Crystal & Space group & Method & ε(0) \\
\hline
Tb4Nb2SnO13 & P21/c & ML-HSE06 & 27.9 \\
triclinic TaMnMg$_{2}$O$_{6}$ & P1, No. 1 & ML-r2SCAN+U and HSE06 & 17.9 \\